# Properties predicted by machine learning for real and hypothetical materials

compound	theory	remark	n-type Schottky barrier [eV]
HfRu(110) contact on SmSF(001)	ML-r2SCAN+rVV10 with HSE06 band edges	this method failed a lab check; 4f levels left out	-0.27
YNi2(110) contact on copper(I) sulfide (102)	ML-r2SCAN+rVV10 with HSE06 band edges	this method failed a lab check	0.58
iron(111) contact on arsenic telluride (100), coincidence cell 2	ML-r2SCAN+rVV10 with HSE06 band edges	this method failed a lab check	0.22
Ta2Ni(101) contact on lead zirconate (011)	ML-r2SCAN+rVV10 with HSE06 band edges	this method failed a lab check	0.88
bismuth(01-12) contact on yttrium tantalate (001)	ML-r2SCAN+rVV10 with HSE06 band edges	this method failed a lab check	1.23
Im-3m Mo(100) on I-42m Ag2ZnSnS4(103)	ML-r2SCAN+rVV10 with HSE06 band edges	this method failed a lab check	0.49
tetragonal molybdenum dioxide (100) contact on AlGaN2(010) [wurtzite (10-10)]	ML-r2SCAN+rVV10 with HSE06 band edges	this method failed a lab check	2.46
TiRe(110) contact on tellurium(10-10)	ML-r2SCAN+rVV10 with HSE06 band edges	this method failed a lab check	0.33
Fm-3m NdSb(100) on Pbam Pb3O4(100)	ML-r2SCAN+rVV10 with HSE06 band edges	this method failed a lab check; 4f levels left out	0.07
Fm-3m Au(111) on P63mc KSnAs(10-10)	ML-r2SCAN+rVV10 with HSE06 band edges	this method failed a lab check	0.98
Fm-3m TiN(100) on Cmc21 Si2N2O(110)	ML-r2SCAN+rVV10 with HSE06 band edges	this method failed a lab check	3.66
Ti6O(10-10) contact on molybdenum trioxide (100)	ML-r2SCAN+rVV10 with HSE06 band edges	this method failed a lab check	0.16
nickel arsenide (10-10) contact on cubic alumina(100)	ML-r2SCAN+rVV10 with HSE06 band edges	this method failed a lab check	3.45
tantalum nitride (11-20) (P-62m) contact on magnesium telluride (10-10)	ML-r2SCAN+rVV10 with HSE06 band edges	this method failed a lab check	2.52
molybdenum monocarbide (10-10) contact on copper zinc germanium sulfide (110)	ML-r2SCAN+rVV10 with HSE06 band edges	this method failed a lab check	0.65
cubic tantalum nitride (100) contact on tricalcium tungstate (10-1)	ML-r2SCAN+rVV10 with HSE06 band edges	this method failed a lab check	0.47